The numbers that follow are not calculations or measurements: all are machine-learned estimates of what the specified method would give. Some random noise has been added.

Using surrogate r2SCAN, we find that the interfacial segregation energy for S at an interstitial site at an interface site in the PtGe (MnP type)/Si(111) stack (remark: an idealized interface) is about -1.79 eV.
For an interstitial F atom located at the Si(110)/TaB2 (AlB2 type) boundary (remark: an idealized interface), surrogate r2SCAN gives the solute segregation energy (energy with the dopant at its preferred interface site less that with it in the semiconductor) as -1.7 eV.
System: the Mg-on-Si substitution and an extra Zr atom between lattice sites in adjacent positions in the SiGe (F-43m) lattice; functional: surrogate HSE06; association energy (energy released on pairing, with all species neutral): 2.1 eV.
According to surrogate HSE06, the binding energy (drop in energy from two distant neutral defects to one neutral pair) for an added Mn atom on top of the layer immediately neighbouring the Au adatom in monolayer WSe2 equals 2.4 eV.
We report the surrogate HSE06 complex binding energy (sum of the two neutral formation energies minus that of the neutral pair) for a single O vacancy and an interstitial Ag atom on neighbouring sites in TiO2 (I41/amd) as 1.3 eV.
For N on the Ge sublattice in the interfacial region of ZrRh3/Ge(110) (remark: an idealized interface), surrogate r2SCAN gives the minimum segregation energy (interface minus semiconductor interior, at the most favourable site) as -1.59 eV.
Q: What is the surrogate HSE06 neutral-pair binding energy (positive when the pair is more stable than its separate neutral parts) for the first-neighbour pair formed by an extra Al atom on the monolayer and an extra Pt atom on the monolayer in monolayer MoSe2? A: 2.1 eV.
The surrogate r2SCAN+rVV10 value of the work of separation after relaxation for Al-ended Ti2AlN(0001) (211 MAX structure) coated with TiAl(101), with Al at 0.93 monolayer coverage at the boundary (remark: this method has passed no lab check, and failed one on pairs that react) is 2.41 J/m².
The surrogate r2SCAN value of the interfacial work of separation (both surfaces relaxed, impurity retained by the one that binds it more strongly) for Pb(111) deposited over 7.3 Ti atoms per square nanometre on Zr-ended 211 MAX-type Zr2SnC(0001) (remark: not checked against measurements) is about 2.6 J/m2.
In the surrogate HSE06 description of the first-neighbour pair formed by Sc at a site normally held by Ge and an interstitial vanadium atom in SiGe, ordered as zinc blende (the real alloy is random), the neutral-pair binding energy (positive when the pair is more stable than its separate neutral parts) is 2.1 eV.
The surrogate r2SCAN number for the best-site segregation energy of substitutional N on the Si site located at the Si(001)/Mo3Ga (relaxed from COD 4003990) boundary (remark: an idealized interface) is -2.2 eV.
Using surrogate r2SCAN, we find that the work of separation after relaxation for the In(101)/rock salt-type LiF(001) interface after the addition of F at a coverage of 1/3 ML (remark: not checked against measurements) is 0.2 J/m2.
If surrogate r2SCAN is used for Pb-ended tetragonal perovskite-type PbTiO3(100) coated with Nb(110), with O at an areal density of 4.6 nm^-2 at the boundary (remark: not checked against measurements), the resulting impurity-modified work of separation is 0.47 J/m2.
Surrogate r2SCAN+rVV10 predicts the work of separation (relaxed separated slabs minus the joined interface, per unit area, with the impurity on its preferred side) for HfC(110) (rock salt structure) covered first with 1.2e15 atoms/cm² of Ti and then with Al(001) (remark: this method has passed no lab check, and failed one on pairs that react) to be about 4.09 J/m2.
Within the surrogate r2SCAN approximation, the dopant segregation energy (positive if the dopant prefers the semiconductor interior to every interface site) for an extra Li atom between lattice sites in the interfacial region of La2Ni3/Si(110) (remark: an idealized interface) takes the value -0.6 eV.
Our surrogate HSE06 estimate of the pair binding energy for substitutional Ta on the Te site directly beside the Nb_Te substitutional defect in monolayer MoTe2 (remark: all defects neutral) is 0.99 eV.
Going by surrogate r2SCAN, the interface segregation energy (referenced to the dopant inside the semiconductor, negative if the best interface site attracts it) for Be on the Ge sublattice located at the Ge(110)/CaGe boundary (remark: an idealized interface) should be -0.5 eV.
The surrogate r2SCAN functional places the segregation energy (minimum dopant energy over interface sites minus its energy within the semiconductor) for Al on the Ge sublattice at the interface that Ge(110) forms with Yb (fcc) (remark: an idealized interface) at -1.1 eV.
